{"compound": "LaNi3/diamond(001)", "method": "ML-r2SCAN with HSE06 band edges", "remark": "this method failed a lab check", "electron barrier height [eV]": 4.19}
{"compound": "MgLa/β-Ga2O3(-201)", "method": "ML-r2SCAN with HSE06 band edges", "remark": "this method failed a lab check", "electron barrier height [eV]": -0.33}
{"compound": "TaPd3/GaAs(001)", "method": "ML-r2SCAN with HSE06 band edges", "remark": "this method failed a lab check", "electron barrier height [eV]": 0.64}
{"compound": "Lu5Si3 on Si(001), with segregated F", "method": "ML-r2SCAN with HSE06 band edges", "remark": "this method failed a lab check", "electron barrier height [eV]": 0.14}
{"compound": "Sc5Si3/InAlAs2(001)", "method": "ML-r2SCAN with HSE06 band edges", "remark": "this method failed a lab check", "electron barrier height [eV]": 0.34}
{"compound": "MoB/GaN(000-1)", "method": "ML-r2SCAN with HSE06 band edges", "remark": "this method failed a lab check", "electron barrier height [eV]": 0.36}
{"compound": "TiC/H-terminated diamond(001)", "method": "ML-r2SCAN with HSE06 band edges", "remark": "this method failed a lab check", "electron barrier height [eV]": 4.91}
{"compound": "PdSn/AlN(0001)", "method": "ML-r2SCAN with HSE06 band edges", "remark": "this method failed a lab check", "electron barrier height [eV]": 2.56}
{"compound": "Rh2P/Si(110)", "method": "ML-r2SCAN with HSE06 band edges", "remark": "this method failed a lab check", "electron barrier height [eV]": 0.52}
{"compound": "ZrNi2Si2/6H-SiC(000-1)", "method": "ML-r2SCAN with HSE06 band edges", "remark": "this method failed a lab check", "electron barrier height [eV]": 1.83}
{"compound": "Sc2Sb/BeTe(001)", "method": "ML-r2SCAN with HSE06 band edges", "remark": "this method failed a lab check", "electron barrier height [eV]": 1.28}
{"compound": "Lu5Si3 on Si(111), with segregated Se", "method": "ML-r2SCAN with HSE06 band edges", "remark": "this method failed a lab check", "electron barrier height [eV]": 0.27}